Neural-network predictions for materials that may not exist (not first-principles results).

crystal; symmetry; functional; plasma frequency [eV]
Pb4W3; R-3m; ML-r²SCAN; 4.42